{"compound": "Mg3O4Sr", "space_group": "P-62c", "method": "ML-r2SCAN meta-GGA", "electron polaron effective mass [m_e]": 0.62}